{"compound": "ScRh₂Cu", "space_group": "I4/mmm", "system": "(310) facet", "method": "ML-DFT (r2SCAN)", "vacuum work function [eV]": 4.09}
{"compound": "67.5HfO₂-8.9Y₂O₃-9.5Al₂O₃-14.2ZrO₂ glass (mol%)", "method": "ML-r2SCAN+rVV10", "remark": "a learned potential made the glass", "formation energy relative to the pure elements [eV atom⁻¹]": -3.68}
{"compound": "B₀.₈₁Si₀.₁₉O₁.₂₄₁N₀.₂₃₆ glass", "method": "ML-r2SCAN+rVV10", "remark": "a learned potential made the glass", "elastic modulus [GPa]": 46.1}
{"compound": "Hf₅BiP₂", "space_group": "I4/mcm", "method": "ML-DFT (r2SCAN)", "bare plasma frequency ωpl [eV]": 2.60}
{"compound": "amorphous S82Al18 oxynitride with 45% N", "method": "ML-r2SCAN+rVV10", "remark": "a learned potential made the glass", "density (d) [g/cm^3]": 3.09}
{"compound": "NiPdGe", "space_group": "P6̄2m", "method": "ML-DFT (r2SCAN)", "formation enthalpy [eV atom⁻¹]": -0.39}
{"compound": "bilayer MnO2", "method": "ML-r2SCAN+rVV10", "remark": "this method failed a lab check", "separation work [J m-2]": 0.371}
{"compound": "CsKLiGa3F12", "space_group": "Ama2", "method": "ML-DFT (r2SCAN)", "predicted band gap [eV]": 6.66}
{"compound": "diamond (110)/RhBi interface", "method": "ML-r2SCAN with HSE06 band edges", "remark": "this method failed a lab check", "n-type Schottky barrier height [eV]": 4.13}
{"compound": "VZn2Cr2RuO10", "space_group": "P-1", "system": "at 300 K", "method": "ML-r2SCAN+U", "isotopically pure κph [W m⁻¹ K⁻¹]": 7.8}
{"compound": "HgZn₃S₄", "space_group": "Pmn2₁", "system": "P substitutional on S (PS)", "method": "an ML model of the study of a defect (r2SCAN, against HSE06's band edges)", "remark": "further charges may be stable", "energy of formation of the defect with the Fermi energy at the gap centre, in the growth limit that favours it [eV]": 1.44}
{"compound": "HoRh (111) [Pm3̄m] on top of YOF (0001) [R3̄m]", "method": "ML-r2SCAN+rVV10 with HSE06 band edges", "remark": "this method failed a lab check; 4f levels left out", "n-type Schottky barrier height [eV]": 2.06}
{"compound": "Pd(111) on LaInO3(010) (orthorhombic perovskite structure)", "method": "ML-r2SCAN+rVV10 with HSE06 band edges", "n-type Schottky barrier height [eV]": 2.51}
{"compound": "CsTiCr₅Te₉", "space_group": "P3̄1m", "method": "ML-hybrid DFT (HSE06)", "predicted band gap [eV]": 0.00}
{"compound": "Y2CoNiSn4", "space_group": "Pm", "method": "ML-DFT (r2SCAN)", "K0 [GPa]": 82}
{"compound": "V2HgP3I3", "space_group": "P-1", "system": "at 300 K", "method": "ML-r2SCAN+rVV10", "isotopically pure κph [W m⁻¹ K⁻¹]": 1.63}
{"compound": "Sr₂Sc₃Cu₁₂Si₂Ir", "space_group": "C2/m", "method": "ML-DFT (r2SCAN)", "bare plasma frequency ωpl [eV]": 3.03}
{"compound": "Mg₄Cu₅", "space_group": "P6₃/mcm", "method": "ML-DFT (r2SCAN)", "bare plasma frequency ωpl [eV]": 6.11}
{"compound": "HfZr₂Ni₃O₉", "space_group": "P2₁", "method": "ML-r2SCAN+U and HSE06", "ε(0)": 16.5}
{"compound": "TlRuI₆", "space_group": "C2/m", "method": "ML-r2SCAN+rVV10", "mh* [m_0]": 1.55}
{"compound": "CsSrI3", "space_group": "P63/mmc", "method": "ML-r2SCAN+U+rVV10", "remark": "without LO-TO splitting", "highest optical phonon frequency at Γ [cm⁻¹]": 157}
{"compound": "O solute in Rh at 600 K", "method": "ML-DFT (r2SCAN)", "intergranular segregation free energy [eV]": -1.18}
{"compound": "Zn₂SnSiN₄", "space_group": "Pmn2₁", "system": "(010) facet", "method": "an ML model of the study of adsorption in HSE06+D4 (starting from r2SCAN's structures)", "E_ads of CO (HSE06+D4) [eV]": -0.65}
{"compound": "CdSn₂O₅", "space_group": "I4/m", "system": "N substitutional on O (NO)", "method": "ML-r2SCAN with HSE06 band edges", "remark": "further charges may be stable", "E(+/0) - E_VBM [eV]": 0.87}